Surrogate-model predictions

ML-r2SCAN+rVV10 predicts that Pnma Ni<sub>2</sub>Ge(100) with a R-3m Y<sub>2</sub>C(10-14) overlayer has a work of separation of 3.13 J/m². ML-r2SCAN+rVV10 predicts that P4<sub>2</sub>/nmc ZrO<sub>2</sub>(101) with a Fm-3m NaI(110) overlayer has a work of separation of 0.53 J/m². ML-r2SCAN+rVV10 gives Pnnm FeSe<sub>2</sub>(010) with a Pm-3m Ti<sub>3</sub>InN(110) overlayer (remark: this method failed a lab check: work of separation) a work of separation of 3.2 J/m². ML-r2SCAN+rVV10 gives Fm-3m Fe<sub>3</sub>Si(110) with a Fd-3m PrPt<sub>2</sub>(111) overlayer a work of separation of 3.24 J/m².